film of ZrGa2 on InGaAs2(001) by ML-r²SCAN with HSE06 band edges (remark: this method failed a lab check) → hole barrier 0.68 eV